Ca10Nd3Al3Ni4Pt3 (space group Pnma) / ML-r2SCAN / shear modulus: 21 GPa
monoclinic Sc4SbSeS2 (space group #6) / ML-r2SCAN+rVV10 / shear modulus: 54 GPa
tetragonal PtCa8 (space group #139) / ML-PBEsol / shear modulus: 10 GPa
tetragonal BaSrMg2S2F2 (space group #99) / ML-r2SCAN / shear modulus: 29 GPa